# Values estimated by a neural network for materials that may not exist

* SrSnO$_{3}$(001)/Y(0001) interface: ML-r2SCAN+rVV10 (remark: this method failed a lab check) work of separation 4.20 J m⁻²
* Li$_{2}$O(111)/Pd(001) interface: ML-r2SCAN+rVV10 (remark: this method failed a lab check) work of separation 0.96 J m⁻²